# Approximate values from a learned model for materials that may not exist (not first-principles results)

ML-r2SCAN run on crystalline Mo3VC4/amorphous hafnium oxide interface (remark: a learned potential made the glass) finished: work per unit area to separate the interface without relaxation = 1.27 J m⁻²
ML-r2SCAN run on monoclinic Cr4 Cu3 S8 (space group #8) finished: formation energy per atom = -0.79 eV/atom
ML-r2SCAN+rVV10 run on amorphous K0.36Hf0.35Si0.23Sr0.06Ox (remark: a learned potential made the glass) finished: tensile modulus = 57 GPa
ML-HSE06 run on monoclinic Se2 Te1 Zn3 (space group #9), Al replacing Se (remark: further charges may be stable) finished: charge-state transition level (0/-) referenced to the VBM = 1.23 eV
ML-r2SCAN with HSE06 band edges run on hexagonal Cu1 S7 Si1 Tb3 (space group #173), Si-on-Tb antisite defect (remark: further charges may be stable; 4f levels left out) finished: charge-state transition level (+/0) referenced to the VBM = 1.04 eV
ML-r2SCAN+U run on HfMnO4 (space group Cm) finished: electron effective mass m* = 2.39 m₀
ML-r2SCAN+rVV10 with HSE06 band edges run on monolayer PtS2 on Ta2Se (remark: this method failed a lab check) finished: electron injection barrier = 0.45 eV
ML-r2SCAN+rVV10 run on amorphous zirconium oxynitride (ZrO0.959N0.694) (remark: a learned potential made the glass) finished: tensile modulus = 151 GPa
ML-r2SCAN+rVV10 run on orthorhombic Cl3 Cs2 Rb1 (space group #71) finished: electron effective mass m* = 0.43 m₀
ML-r2SCAN+rVV10 run on amorphous B0.61W0.21Li0.18Ox (remark: a learned potential made the glass) finished: formation energy = -2.41 eV/atom
ML-r2SCAN run on orthorhombic B5 Ba1 F3 O7 (space group #36), temperature: 300 K finished: lattice thermal conductivity without isotope scattering = 1.69 W/(m K)
ML-r2SCAN with hybrid band edges run on amorphous La0.6Zr0.4O1.7/3C-SiC interface (remark: a learned potential made the glass; this method failed a lab check) finished: conduction-edge offset (insulator relative to the semiconductor) = 2.79 eV